Machine-learning estimates, not calculations

HfO2 (space group Pca21), Na_Hf-H_i complex by surrogate HSE06 (remark: shallow levels aren't counted) → CBM-referenced depth of ε(+2/+1) 5.58 eV
wurtzite GaN, substitutional sodium on the gallium sublattice paired with interstitial fluorine by estimated HSE06 → charge-conserving binding energy for Na_Ga(-2) + F_i(-1) → Na_Ga–F_i(-3) -0.28 eV
Si, interstitial Ni atoms with charge +1, diamond-cubic by ML-estimated r2SCAN → migration barrier 0.18 eV